At the ML-r2SCAN with HSE06 band edges level, aluminum incorporated on the magnesium sublattice (Al_Mg) in Mg2V2O7 (P21/c, #14) (defect formation energy minimized over growth conditions) (remark: further charges may be stable) shows a formation energy (E_F = E_g/2) of -0.3 eV.